Properties predicted by machine learning for known or invented materials (not first-principles results)

[ML-r2SCAN meta-GGA] CaSc11Al [C2/m]: interband ε2 (3 eV) = 8.8
[ML-r2SCAN shifted to the HSE06 gap with spin–orbit coupling] BiYSe3 [Pnma]: refractive index at 589 nm (along c) = 4.11